Estimated by a model fitted to DFT

[surrogate HSE06 hybrid DFT] monoclinic HfO2 in P21/c, interstitial Cu next to interstitial N (remark: shallow levels aren't counted): (+4/+3) defect level above the top of the valence band = 1.49 eV
[surrogate HSE06 hybrid DFT] alpha-aluminum(III) oxide, Sc-Si pair (Sc_Al–Si_Al) (remark: shallow levels aren't counted): (−1/−3) defect level above the top of the valence band = 7.75 eV
[estimated HSE06 hybrid DFT] 2H-WSe2 in P63/mmc, Cu on W's site next to In on W's site (remark: shallow levels aren't counted): (−1/−2) defect level above the top of the valence band = 0.83 eV
[ML-estimated HSE06 hybrid DFT] low quartz (silicon(IV) oxide), Ca-Na pair (Ca_Si–Na_i) (remark: shallow levels aren't counted): (+1/0) defect level above the top of the valence band = 1.57 eV
[ML-HSE06 hybrid DFT] β-Si3N4 in P63/m, Lu on Si's site next to Mn on Si's site (remark: shallow levels aren't counted): (−2/−3) defect level above the top of the valence band = 3.96 eV
[ML-predicted HSE06 hybrid DFT] 3C-carborundum, O-S pair (O_C–S_C) (remark: shallow levels aren't counted): (+4/+2) defect level above the top of the valence band = 0.7 eV
[surrogate HSE06 hybrid DFT] hafnium zirconate in Pc, #7, Si-Li pair (Si_Hf–Li_i), ordered arrangement of the alloy atoms (remark: shallow levels aren't counted): (+1/−1) defect level above the top of the valence band = 4.77 eV
[ML-HSE06 hybrid DFT] zinc blende gallium monoarsenide, Mg-Mg pair (Mg_Ga–Mg_Ga) (remark: shallow levels aren't counted): (−1/−2) defect level above the top of the valence band = 0.27 eV
[ML-estimated HSE06 hybrid DFT] diamond cubic elemental silicon, Ge-Cl pair (Ge_Si–Cl_i) (remark: shallow levels aren't counted): (+1/0) defect level above the top of the valence band = 1.07 eV
[ML-estimated HSE06 hybrid DFT] wurtzite BeO in P63mc, interstitial Li next to interstitial Na (remark: shallow levels aren't counted): (+2/0) defect level above the top of the valence band = 7.02 eV
[surrogate HSE06 hybrid DFT] h-boron nitride in P63/mmc, #194, Y-C pair (Y_B–C_i) (remark: shallow levels aren't counted): (−1/−2) defect level above the top of the valence band = 4.25 eV